Estimated by a model fitted to DFT

Task: estimate the surrogate HSE06 result for a nearest-neighbor pair of lanthanum replacing a gallium atom and beryllium substituting for gallium in β-Ga2O3.
Answer: binding energy of the complex formed via Be_Ga(0) + La_Ga(0) → Be_Ga–La_Ga(0) 0.61 eV